# A fitted model's guesses for possibly hypothetical materials (not simulated directly)

At the ML-r2SCAN+D3 level, amorphous Ga8As6Te86 (remark: a learned potential made the glass) shows a predicted band gap excluding tail states of 0.86 eV. At the ML-r2SCAN+D3 level, glassy As₁₁Sb₂₃Ge₁₅Te₂₁Se₃₀ (remark: a learned potential made the glass) shows a predicted band gap excluding tail states of 1.20 eV. At the ML-HSE06 level, amorphous S69Sr31 oxide (remark: a learned potential made the glass) shows a predicted Eg including tail states of 5.41 eV. According to ML-HSE06, glassy Sn₃₇Si₁₀Sb₅S₃₁Te₁₇ (remark: a learned potential made the glass) has a predicted band gap excluding tail states of 1.75 eV. According to ML-HSE06, glassy Ge₃₉Sb₉Si₆Se₃₃Te₁₃ (remark: a learned potential made the glass) has a predicted band gap excluding tail states of 1.56 eV. According to ML-r2SCAN, amorphous Ga60Ti40 oxide (remark: a learned potential made the glass) has a predicted Eg including tail states of 3.13 eV. At the ML-HSE06 level, glassy Si₀.₉₄Mg₀.₀₆O₁.₅₃₄N₀.₂₇₁ (remark: a learned potential made the glass) shows a predicted Eg including tail states of 5.01 eV. At the ML-r2SCAN level, glassy Al₀.₅₈Si₀.₄₂O₀.₈₇₃N₀.₅₅₈ (remark: a learned potential made the glass) shows a predicted Eg including tail states of 3.32 eV. According to ML-HSE06, glassy Si₅₉Se₃₈Te₃ (remark: a learned potential made the glass) has a predicted band gap excluding tail states of 2.20 eV. According to ML-HSE06, amorphous Al32Ge25La23Y20 oxide (remark: a learned potential made the glass) has a predicted Eg including tail states of 5.17 eV. According to ML-HSE06, amorphous Sb27Se73 (remark: a learned potential made the glass) has a predicted band gap excluding tail states of 1.38 eV. According to ML-HSE06, glassy 61.3Al₂O₃-38.7SiO₂ (mol%) (remark: a learned potential made the glass) has a predicted Eg including tail states of 5.44 eV. At the ML-r2SCAN level, glassy 78SiO₂-15.2Al₂O₃-6.7Y₂O₃ (mol%) (remark: a learned potential made the glass) shows a predicted Eg including tail states of 4.70 eV. At the ML-HSE06 level, glassy Ge₃₄As₁₁S₅₅ (remark: a learned potential made the glass) shows a predicted band gap excluding tail states of 2.47 eV. According to ML-HSE06, glassy As₂₆Ge₁₉Se₄₂Te₁₃ (remark: a learned potential made the glass) has a predicted band gap excluding tail states of 1.88 eV. According to ML-r2SCAN+D3, glassy Ge₈As₃Te₈₅Si₄ (remark: a learned potential made the glass) has a predicted band gap excluding tail states of 0.94 eV. At the ML-r2SCAN level, amorphous Si80Pd14Mg6 oxide (remark: a learned potential made the glass) shows a predicted Eg including tail states of 3.18 eV. According to ML-HSE06, glassy Si₀.₈₃Ga₀.₁₇O₁.₁₆₆N₀.₅ (remark: a learned potential made the glass) has a predicted Eg including tail states of 4.41 eV. According to ML-HSE06, glassy Si₀.₇₇Al₀.₂₃O₁.₅₉N₀.₁₉₇ (remark: a learned potential made the glass) has a predicted Eg including tail states of 5.22 eV. At the ML-HSE06 level, glassy La₀.₄₂Si₀.₄Ta₀.₁₈O₁.₅₁₁N₀.₂₄₆ (remark: a learned potential made the glass) shows a predicted Eg including tail states of 4.47 eV. According to ML-r2SCAN, glassy 30.7Y₂O₃-48.4MgO-20.9SiO₂ (mol%) (remark: a learned potential made the glass) has a predicted Eg including tail states of 4.08 eV. According to ML-HSE06, glassy Si₀.₆₆Al₀.₃₄O₁.₃₅₄N₀.₃₁₈ (remark: a learned potential made the glass) has a predicted Eg including tail states of 4.87 eV. At the ML-r2SCAN+D3 level, amorphous Al18Se71Te11 (remark: a learned potential made the glass) shows a predicted band gap excluding tail states of 1.28 eV. At the ML-r2SCAN level, glassy 63.2SrO-31.6SiO₂-5.3Ta₂O₅ (mol%) (remark: a learned potential made the glass) shows a predicted Eg including tail states of 4.01 eV. At the ML-HSE06 level, glassy 44SrO-19Y₂O₃-36.9SiO₂ (mol%) (remark: a learned potential made the glass) shows a predicted Eg including tail states of 5.10 eV. According to ML-r2SCAN, amorphous Y55As31Mg14 oxide (remark: a learned potential made the glass) has a predicted Eg including tail states of 3.87 eV. At the ML-HSE06 level, glassy Ge₂₀Ga₅₅S₂₅ (remark: a learned potential made the glass) shows a predicted band gap excluding tail states of 1.94 eV. According to ML-r2SCAN+D3, amorphous Ge13As13S74 (remark: a learned potential made the glass) has a predicted band gap excluding tail states of 2.36 eV. According to ML-HSE06, glassy Ge₂₈Sb₁₃S₅₉ (remark: a learned potential made the glass) has a predicted band gap excluding tail states of 2.51 eV. According to ML-HSE06, amorphous Sb64Ta36 oxide (remark: a learned potential made the glass) has a predicted Eg including tail states of 3.87 eV. According to ML-r2SCAN, glassy Si₀.₄₉Al₀.₃₅Sr₀.₁₆O₀.₈₈₅N₀.₅₂ (remark: a learned potential made the glass) has a predicted Eg including tail states of 3.33 eV. At the ML-r2SCAN+D3 level, amorphous Ge36Si20Ga11S33 (remark: a learned potential made the glass) shows a predicted band gap excluding tail states of 1.53 eV.